Estimates for ideal, clean interfaces

With estimated r2SCAN+rVV10, we obtain for TaP(001) (I41md) covered by Cu(100) (Fm-3m) a work of separation of 4.11 J/m². With estimated r2SCAN+rVV10, we obtain for Al4CO4(110) (Cmc21) covered by BN(0001) (P63/mmc) a work of separation of 0.39 J/m². Calculations on P-3m1 MgBr2(0001) on Fm-3m Cs2TeBr6(111) with estimated r2SCAN+rVV10 yield a work of separation of 0.18 J/m². With estimated r2SCAN+rVV10, we obtain for YIr2(111) (Fd-3m) covered by NbPd3(001) (I4/mmm) a work of separation of 4.09 J/m².